Values estimated by a neural network for known or invented materials (not first-principles results):

When the ZrC(110) (rock salt structure)–W(110) interface is calculated with ML-r2SCAN+rVV10 (remark: this method failed a lab check), the ideal work of separation (W_sep) is 4.9 J/m2.
We ran ML-r2SCAN+rVV10 on the MoB₂(101̄4) (rhombohedral MoB₂ structure)–La(111) interface (remark: this method failed a lab check) and found that its ideal work of separation (W_sep) is 3.3 J/m2.
When the RhSi(001) (FeSi structure)–Ru(0001) interface is calculated with ML-r2SCAN+rVV10 (remark: this method failed a lab check), the ideal work of separation (W_sep) is 4.1 J/m2.
We ran ML-r2SCAN+rVV10 on the Ni₂Si(101) (Co2Si structure)–Re(0001) interface (remark: this method failed a lab check) and found that its ideal work of separation (W_sep) is 4.6 J/m2.
When the RuSi(110) (caesium chloride structure)–Fe(110) interface is calculated with ML-r2SCAN+rVV10 (remark: this method failed a lab check), the ideal work of separation (W_sep) is 4.4 J/m2.
We ran ML-r2SCAN+rVV10 on the Y₂SiO₅(1̄11) (X2 oxyorthosilicate structure)–NiAl(110) interface (remark: this method failed a lab check) and found that its ideal work of separation (W_sep) is 1.1 J/m2.
We ran ML-r2SCAN+rVV10 on Nb(110) on C(111) (diamond structure) (remark: this method failed a lab check) and found that its ideal work of separation (W_sep) is 2.9 J/m2.
We ran ML-r2SCAN+rVV10 on the B-terminated Mo₂B(001) (CuAl2 structure)–Sb(0001) interface (remark: this method failed a lab check) and found that its ideal work of separation (W_sep) is 1.2 J/m2.
We ran ML-r2SCAN+rVV10 on Ni(001) on MoC(10−10) (tungsten carbide structure) (remark: this method failed a lab check) and found that its ideal work of separation (W_sep) is 5.2 J/m2.
When Ba(110) on W2C(101) (ζ-Fe2N structure) is calculated with ML-r2SCAN+rVV10 (remark: this method failed a lab check), the ideal work of separation (W_sep) is 2.2 J/m2.
When the BaF₂(110) (fluorite structure)–Cu(001) interface is calculated with ML-r2SCAN+rVV10 (remark: this method failed a lab check), the ideal work of separation (W_sep) is 0.4 J/m2.
We ran ML-r2SCAN+rVV10 on Au(111) on SnO(001) (litharge structure) (remark: this method failed a lab check) and found that its ideal work of separation (W_sep) is 1.1 J/m2.
We ran ML-r2SCAN+rVV10 on the YTaO₄(1̄11) (M′-fergusonite structure)–La(001) interface (remark: this method failed a lab check) and found that its ideal work of separation (W_sep) is 1.4 J/m2.
When Tl(0001) on Si2N2O(110) (sinoite structure) is calculated with ML-r2SCAN+rVV10 (remark: this method failed a lab check), the ideal work of separation (W_sep) is 0.9 J/m2.
We ran ML-r2SCAN+rVV10 on Ru(0001) on Ga2O3(010) (β-gallia structure) (remark: this method failed a lab check) and found that its ideal work of separation (W_sep) is 2.4 J/m2.
When the Y₂SiO₅(001) (X2 oxyorthosilicate structure)–Rh(001) interface is calculated with ML-r2SCAN+rVV10 (remark: this method failed a lab check), the ideal work of separation (W_sep) is 1.3 J/m2.
When AgMg(110) on SiO2(001) (α-cristobalite structure) is calculated with ML-r2SCAN+rVV10 (remark: this method failed a lab check), the ideal work of separation (W_sep) is 2.0 J/m2.
We ran ML-r2SCAN+rVV10 on the Li₂O(111) (antifluorite structure)–Au(111) interface (remark: this method failed a lab check) and found that its ideal work of separation (W_sep) is 0.7 J/m2.
We ran ML-r2SCAN+rVV10 on the HfC(001) (rock salt structure)–Pt(111) interface (remark: this method failed a lab check) and found that its ideal work of separation (W_sep) is 3.5 J/m2.
We ran ML-r2SCAN+rVV10 on the ZrSiO₄(100) (zircon structure)–NiAl(110) interface (remark: this method failed a lab check) and found that its ideal work of separation (W_sep) is 0.9 J/m2.
When the Mo₂B(101) (CuAl2 structure)–Tl(0001) interface is calculated with ML-r2SCAN+rVV10 (remark: this method failed a lab check), the ideal work of separation (W_sep) is 2.1 J/m2.
When the In₂O₃(0001) (corundum structure)–Y(0001) interface is calculated with ML-r2SCAN+rVV10 (remark: this method failed a lab check), the ideal work of separation (W_sep) is 3.9 J/m2.
When the Ta₂B(101) (CuAl2 structure)–Zr(0001) interface is calculated with ML-r2SCAN+rVV10 (remark: this method failed a lab check), the ideal work of separation (W_sep) is 4.3 J/m2.
When the CdF₂(111) (fluorite structure)–CuPd(110) interface is calculated with ML-r2SCAN+rVV10 (remark: this method failed a lab check), the ideal work of separation (W_sep) is 0.8 J/m2.